formula & symmetry & case & functional & antisite pair formation energy (nearby sites) [eV] \\
\hline
AgGe$_{6}$S$_{9}$ & C2/m, #12 & Ag–Ge antisite pair, charge: 0 & ML-r2SCAN+rVV10 & 0.15 \\
CoLa$_{2}$Ca & R$\bar{3}$m, #166 & La–Ca antisite pair, charge: 0 & ML-r2SCAN & 0.14 \\
AlGa$_{2}$Ag$_{4}$ & P$\bar{1}$, #2 & Al–Ag antisite pair, charge: 0 & ML-r2SCAN & 0.12 \\
CdBa$_{2}$B$_{6}$O$_{12}$ & R$\bar{3}$, #148 & O–Ba antisite pair, charge: 0 & ML-r2SCAN & 7.74 \\
Y15AuSi16 & Cmm2 & Y and Au on each other's sites, charge: 0 & ML-r2SCAN & 3.38 \\
CoScBN & P4/nmm, #129 & Sc–B antisite pair, charge: 0 & ML-r2SCAN & 6.02 \\
TiAgO$_{2}$F & Ima2, #46 & Ti–Ag antisite pair, charge: 0 & ML-r2SCAN & 2.67 \\
Ti$_{4}$BAl$_{7}$ & I2$_{1}$2$_{1}$2$_{1}$, #24 & B–Al antisite pair, charge: 0 & ML-r2SCAN & 2.36 \\
RuIr$_{2}$Ga$_{4}$Sr$_{3}$ & P3m1, #156 & Ga–Ru antisite pair, charge: 0 & ML-r2SCAN & 0.74 \\
Zr2TaSi & C2/m & Si and Ta on each other's sites, charge: 0 & ML-r2SCAN & 1.57 \\
CoSr$_{2}$B$_{6}$O$_{12}$ & R$\bar{3}$, #148 & Sr–Co antisite pair, charge: 0 & ML-r2SCAN+U & 1.93 \\
Al$_{2}$Mg$_{9}$W & P4/mmm, #123 & Al–W antisite pair, charge: 0 & ML-r2SCAN & 0.21 \\
ZnV$_{3}$ & Pm$\bar{3}$n, #223 & Zn–V antisite pair, charge: 0 & ML-r2SCAN & 0.54 \\
ordered Zr$_{0.25}$Ti$_{0.75}$Sb & R3, #146 & Zr–Sb antisite pair, charge: 0 & ML-r2SCAN & 2.89 \\
C$_{14}$H$_{8}$Fe$_{2}$N$_{6}$O & C2/c, #15 & N–O antisite pair, charge: 0 & ML-r2SCAN+rVV10 & 0.19 \\
Rh$_{2}$ZnTi$_{3}$Sc$_{3}$ & Cmcm, #63 & Rh–Ti antisite pair, charge: 0 & ML-r2SCAN & 0.96 \\
MoFeO5 & #85 & molybdenum–iron anti-site defect pair, charge: 0 & ML-r2SCAN+U+rVV10 & 1.75 \\
Zr$_{2}$Te$_{3}$ & C2/m, #12 & Zr–Te antisite pair, charge: 0 & ML-r2SCAN+rVV10 & 5.74 \\
NbAl4 & Cm & Al and Nb on each other's sites, charge: 0 & ML-r2SCAN & 1.51 \\
AgMg$_{6}$Sc$_{3}$ & P2$_{1}$/m, #11 & Sc–Mg antisite pair, charge: 0 & ML-r2SCAN & 0.20 \\
ScNiAlN & P4/nmm & Sc and Ni on each other's sites, charge: 0 & ML-r2SCAN & 4.27 \\
ZrGa2 & Imma & Zr and Ga on each other's sites, charge: 0 & ML-r2SCAN & 3.01 \\
Pd2Ti3 & P63/mmc & Pd and Ti on each other's sites, charge: 0 & ML-r2SCAN & 0.85 \\
Pd$_{3}$NiY$_{2}$As$_{4}$ & P$\bar{4}$m2, #115 & Ni–Pd antisite pair, charge: 0 & ML-r2SCAN & 0.04 \\
CoSb & F$\bar{4}$3m, #216 & Co–Sb antisite pair, charge: 0 & ML-r2SCAN & 4.09 \\
AlTa & Cmmm, #65 & Ta–Al antisite pair, charge: 0 & ML-r2SCAN & 1.71 \\
V2Cr2C3 & C2/m & Cr and V on each other's sites, charge: 0 & ML-r2SCAN & 0.79 \\
Fe$_{4}$Ta$_{4}$Si$_{7}$ & I4/mmm, #139 & Fe–Si antisite pair, charge: 0 & ML-r2SCAN & 1.64 \\
Al$_{3}$Gd$_{2}$Si$_{4}$ & Cmce, #64 & Si–Al antisite pair, charge: 0 & ML-r2SCAN & 0.71 \\
Ta$_{4}$CN$_{4}$ & I4/m, #87 & C–Ta antisite pair, charge: 0 & ML-r2SCAN & 9.20 \\
AlCdAsTe & R3m, #160 & Al–Cd antisite pair, charge: 0 & ML-r2SCAN+rVV10 & 0.14 \\
Fe$_{3}$Si & Pm$\bar{3}$n, #223 & Si–Fe antisite pair, charge: 0 & ML-r2SCAN & 1.39 \\